At the ML-HSE06 level, O₁₈H₁₅Cl₃PSb (P1̄, No. 2) shows an estimated band gap of 5.22 eV.
At the ML-HSE06 level, MnNb₂S₄ (P3̄m1, No. 164) shows an estimated band gap of 0.00 eV.